Estimates for ideal, clean interfaces

Within estimated r2SCAN+rVV10, TbHg (110)/In2Si2O7 (110) (remark: this method failed a lab check: work of separation) is found to have a W_sep of 2.64 J/m2.